* amorphous Se oxynitride with 12% N: an ML model of a learned potential volumetric mass density 3.76 g cm⁻³
* glassy La23.1Si14.5Ti1.6O48.6N12.2: an ML model of a learned potential volumetric mass density 5.13 g cm⁻³